| Compound | Space group | Theory | Reflectance (650 nm) [%] |
|---|---|---|---|
| SrLa$_4$Au$_5$ | P4/mmm, tetragonal | ML-DFT (r2SCAN) | 60.8 |
| Sc4AgSi5 | P4/mmm | ML-DFT (r2SCAN) | 53.4 |
| Sr$_2$Rh$_3$Bi$_4$ | I4/mmm, tetragonal | ML-r²SCAN+rVV10 | 52.6 |
| GaPtAl | Pnma, orthorhombic | ML-DFT (r2SCAN) | 72.8 |